Calculated results with some random noise added

We ran approximate HSE06 hybrid DFT on the Al_Hf–F_O complex in m-hafnia and found that its donor level (0/1+) above Ev is 0.32 eV. When Au on Si's site next to B on Si's site in diamond cubic Si (Fd-3m) is calculated with approximate HSE06 hybrid DFT, the donor level (0/1+) above Ev is 0.87 eV. When interstitial O next to interstitial O in α-Al2O3 (R-3c) is calculated with approximate HSE06 hybrid DFT, the double donor level (1+/2+) above Ev is 0.85 eV. When Be on Ga's site next to Li on Ga's site in beta-Ga2O3 (C2/m) is calculated with approximate HSE06 hybrid DFT (remark: the host may rearrange around Be_Ga–Li_Ga(+1)), the donor level (0/1+) above Ev is 1.26 eV. When the Al_Hf–Ga_Hf complex in ordered Hf0.5Zr0.5O2 (Pc) (an ordered alloy) is calculated with approximate HSE06 hybrid DFT (remark: the host may rearrange around Al_Hf–Ga_Hf(0)), the transition level (2-/0) above Ev is 1.55 eV. When the C_N–Vac_N complex in aluminum nitride (AlN) is calculated with approximate HSE06 hybrid DFT, the triple donor level (2+/3+) above Ev is 0.25 eV. When the Mg_Si–Vac_O complex in low quartz (silica) is calculated with approximate HSE06 hybrid DFT, the acceptor level (1-/0) above Ev is 5.11 eV.